Learned estimates of DFT results for possibly hypothetical materials (not first-principles results).

We ran ML-r²SCAN on ZrW4O12 [I4/mmm] and found that its predicted band gap is 0.0 eV.
We ran ML-r²SCAN with HSE06's shift on amorphous Ge42As17Te35Se6 (remark: a learned potential made the glass; this method failed a lab check) and found that its predicted Tauc gap is 0.5 eV.
When amorphous Si58Ni19P16Se7 oxide is calculated with ML-r²SCAN with HSE06's shift (remark: a learned potential made the glass; this method failed a lab check), the predicted Tauc gap is 5.4 eV.
When Ta4As3W12C12S [Cmc21] is calculated with ML-r²SCAN, from the Fermi surface, the mean plasma frequency is 2.6 eV.